Machine-learning estimates, not calculations

estimated r2SCAN+rVV10 gives a film of Ir(001) on RhSi(110) (remark: this method has passed no lab check, and failed one on pairs that react) a W_sep of 4.4 J/m2.
estimated r2SCAN+rVV10 predicts that the Ti2N(110) (P42/mnm)/V3Sb(110) (Pm-3n) interface has a W_sep of 4.7 J/m2.
estimated r2SCAN+rVV10 gives Pb(111) on MgWO4(010) (wolframite structure) (remark: this method failed a lab check: a work of adhesion's change between two substrates) a W_sep of 0.4 J/m2.
estimated r2SCAN+rVV10 gives the CaIn2P2(0001) (P63/mmc)/BaO2H2(001) (P21/c) interface a W_sep of 1 J/m2.
estimated r2SCAN+rVV10 predicts that RuAl(110) on Nb-ended NbB2(0001) (aluminium diboride structure) (remark: this method has passed no lab check, and failed one on pairs that react) has a W_sep of 5.2 J/m2.
estimated r2SCAN+rVV10 predicts that the LaRh2(110) (Fd-3m)/AlGaAs2(112) (P-4m2) [zincblende (110)] interface (remark: this method failed a lab check: work of separation) has a W_sep of 2.4 J/m2.
estimated r2SCAN+rVV10 predicts that the NbB(010) (Cmcm)/Ba2SnO4(001) (I4/mmm) interface (remark: this method failed a lab check: work of separation) has a W_sep of 1.3 J/m2.
estimated r2SCAN+rVV10 predicts that the TlF3(010) (Pnma)/MgF2(110) (P42/mnm) interface has a W_sep of 0.7 J/m2.
estimated r2SCAN+rVV10 gives the Ni3Sn4(001) (C2/m)/Mo2N(001) (I41/amd) interface a W_sep of 2.5 J/m2.
estimated r2SCAN+rVV10 predicts that the Ba3V2O8(01-12) (R-3m)/P(010) (Cmce) interface has a W_sep of 0.3 J/m2.
estimated r2SCAN+rVV10 predicts that the Fe4N(110) (Pm-3m)/LiZn(110) (Fd-3m) interface has a W_sep of 2.3 J/m2.
estimated r2SCAN+rVV10 predicts that the Ni3N(10-11) (P6322)/Ni(111) (Fm-3m) interface has a W_sep of 3.9 J/m2.
estimated r2SCAN+rVV10 predicts that Au(111) on MoB2(01−12) (rhombohedral MoB2 structure) (remark: this method has passed no lab check, and failed one on pairs that react) has a W_sep of 2.8 J/m2.
estimated r2SCAN+rVV10 gives the Cu(100) (Fm-3m)/K2S(111) (Fm-3m) interface (remark: this method failed a lab check: work of separation) a W_sep of 0.4 J/m2.
estimated r2SCAN+rVV10 predicts that the Pd2B(101) (Pnnm)/TaO2(100) (P42/mnm) interface has a W_sep of 1.5 J/m2.
estimated r2SCAN+rVV10 predicts that a film of Ti(0001) on RhSi(110) (remark: this method has passed no lab check, and failed one on pairs that react) has a W_sep of 4.3 J/m2.
estimated r2SCAN+rVV10 predicts that the CrB(021) (Cmcm)/PdGa(110) (P213) interface has a W_sep of 3.9 J/m2.
estimated r2SCAN+rVV10 predicts that the VN(100) (Fm-3m)/Cr2AlC(10-10) (P63/mmc) interface has a W_sep of 1.6 J/m2.
estimated r2SCAN+rVV10 gives the ZnP2(001) (P43212)/InF3(10-14) (R-3c) interface a W_sep of 1 J/m2.
estimated r2SCAN+rVV10 predicts that the Sc3InN(100) (Pm-3m)/Ti2O(0001) (P-3m1) interface has a W_sep of 3.1 J/m2.
estimated r2SCAN+rVV10 predicts that the Cr2AlC(0001) (P63/mmc)/FeP2(010) (Pnnm) interface (remark: this method failed a lab check: work of separation) has a W_sep of 4.9 J/m2.
estimated r2SCAN+rVV10 gives the Zr5Ge3(10-10) (P63/mcm)/HfMo2(100) (Fd-3m) interface a W_sep of 4 J/m2.
estimated r2SCAN+rVV10 predicts that the MoTe2(001) (P21/m)/SnO2(110) (P42/mnm) interface (remark: this method failed a lab check: work of separation) has a W_sep of 0.4 J/m2.
estimated r2SCAN+rVV10 gives P21/m Ta2Se3(10-1) on Pm-3m TbZn(110) a W_sep of 1.8 J/m2.
estimated r2SCAN+rVV10 gives the Ta2Si(211) (I4/mcm)/TaNi2(001) (I4/mmm) interface a W_sep of 4.8 J/m2.
estimated r2SCAN+rVV10 predicts that the FePt(001) (P4/mmm)/LiZnP(110) (F-43m) interface (remark: this method failed a lab check: work of separation) has a W_sep of 3 J/m2.
estimated r2SCAN+rVV10 predicts that Pa-3 CuS2(110) on Fddd Sc2Te3(001) (remark: this method failed a lab check: work of separation) has a W_sep of 0.9 J/m2.
estimated r2SCAN+rVV10 predicts that I4/mcm Mo2B(001) on Pm-3m HoHg(100) has a W_sep of 3.6 J/m2.
estimated r2SCAN+rVV10 gives Ca(111) on IrO2(101) (rutile structure) (remark: this method has passed no lab check, and failed one on pairs that react) a W_sep of 3.9 J/m2.
estimated r2SCAN+rVV10 gives P42/m PdS(001) on F-43m HfPdSn(100) a W_sep of 2.7 J/m2.
estimated r2SCAN+rVV10 gives P213 RhSi(100) on Fm-3m CdO(100) (remark: this method failed a lab check: work of separation) a W_sep of 2.1 J/m2.
estimated r2SCAN+rVV10 predicts that I41md NbAs(001) on Pm-3m Ca3SnO(100) (remark: this method failed a lab check: work of separation) has a W_sep of 1.7 J/m2.